ML estimates for possibly hypothetical materials (not first-principles results).

Within ML-r2SCAN, Sc3NbSi2C2 [P3m1] is found to have a reflectance (450 nm) of 48 %.

Within ML-r2SCAN, Ta₁₂Ti₆Cr₂CuPt₃ [P2₁/m] is found to have a reflectance (450 nm) of 53 %.

Ca₂Al₃Ge [P3̄] was studied in ML-r2SCAN, where its reflectance (450 nm) equals 56 %.

SrTi₅Mn₄ [P4/mmm] was studied in ML-r2SCAN, where its reflectance (450 nm) equals 51 %.

Within ML-r2SCAN, HfZr₅ [P6̄2m] is found to have a reflectance (450 nm) of 62 %.

Ru₅Ta₅Zr₂ [C2/m] was studied in ML-r2SCAN, where its reflectance (450 nm) equals 55 %.

Ba₂CoAuAs₂ [P6̄m2] was studied in ML-r²SCAN+rVV10, where its reflectance (450 nm) equals 35 %.

Within ML-r2SCAN, Y2GaZn5 [Cmcm] is found to have a reflectance (450 nm) of 47 %.

Within ML-r2SCAN, Ir4ZnAs4 [P-1] is found to have a reflectance (450 nm) of 46 %.

PdRh5Tl [P4/mmm] was studied in ML-r2SCAN, where its reflectance (450 nm) equals 70 %.

TiAl₁₄Zn [Imm2] was studied in ML-r2SCAN, where its reflectance (450 nm) equals 78 %.

Within ML-r2SCAN, Sr6Ni5As [Cm] is found to have a reflectance (450 nm) of 43 %.

Ba₂PdZn [Amm2] was studied in ML-r2SCAN, where its reflectance (450 nm) equals 43 %.

Within ML-r²SCAN+rVV10, CuCo₂GeTe₄ [I4̄] is found to have a reflectance (450 nm) of 39 %.

Within ML-r²SCAN+rVV10, LiNb₄C₂S₄ [P3m1] is found to have a reflectance (450 nm) of 40 %.

Within ML-r2SCAN, Ca4LaZn5 [P4/mmm] is found to have a reflectance (450 nm) of 59 %.